- TlLuZn₆S₈ [R-3m], temperature: 300: ML-DFT-r2SCAN isotope-pure κph at room temperature, averaged over directions (BTE, r2SCAN) 2.52 W/m·K